Estimates, from a fitted model

# ML-estimated band gap [eV]; ML-estimated bulk modulus K [GPa]
AlO6VSr2 is 2.38 165
CeOYSe2 is 1.63 78
GdTl0.3Cu2.7S3 is 1.71 69
Sb0.55Bi0.45SeI (Pnma) is 1.42 22.6
Al2Sr3S6 is 3.80 45.0
Sr0.95Ti0.94Cu0.06O3 is 3.00 170
FeBS is 0.61 134
AgGaIn2S5 is 2.20 45.9
MgLiKS2 is 4.30 34.4
PbAg4Se3 is 0.61 48.3
CuGa0.11In0.89Se2 is 1.06 57
Tl2OBr4 is 1.84 14.9
Cs2AgBiBr1.42I4.58 is 1.99 19.3
Sb1.93Cu0.07S3 is 1.54 27.3
AlAg2Se2S is 2.03 51
Gd4Ba5Te4O7 is 2.69 61